Estimated by a model fitted to DFT

a film of hexagonal Pt<sub>2</sub>Ge(10-11) on L12 Ni<sub>3</sub>Si(100) was studied in estimated r2SCAN+rVV10, where its ideal work of separation (W<sub>sep</sub>) equals 3.9 J/m².
a film of pyrite-type PtAs<sub>2</sub>(110) on B1 MgO(100) was studied in estimated r2SCAN+rVV10, where its ideal work of separation (W<sub>sep</sub>) equals 0.5 J/m².
a film of hexagonal NbSi<sub>2</sub>(0001) on orthorhombic Y<sub>4</sub>C<sub>5</sub>(010) was studied in estimated r2SCAN+rVV10, where its ideal work of separation (W<sub>sep</sub>) equals 3 J/m².
Within estimated r2SCAN+rVV10, Cd(0001) on VC(110) (rock salt structure) (remark: this method has passed no lab check, and failed one on pairs that react) is found to have a separation work of 2.1 J/m².